a Nb3Pt(111)/cubic C(111) Schottky contact, fit 3 was studied in ML-r2SCAN+rVV10 with HSE06 band edges (remark: this method failed a lab check), where its n-type Schottky barrier equals 4.0 eV.
orthorhombic Au2HgIn (Pmmn, no. 59) was studied in ML-r2SCAN, quasi-harmonic to first order, where its mean linear thermal expansion coefficient at 300 K from r2SCAN equals 22 ppm/K.